Machine-learning estimates, not calculations

ML-estimated r2SCAN+rVV10 gives Au(111)/Pd3Sn(110) a work of separation (WoS) of 2.5 J/m2.